A fitted model's guesses for possibly hypothetical materials

amorphous germanium titanium oxide (Ti/(Ge+Ti) = 0.07) by an ML model of a learned potential => density 3.1 g/cm³
amorphous Se$_{0.63}$As$_{0.25}$Si$_{0.12}$ by an ML model of a learned potential => density 3.8 g/cm³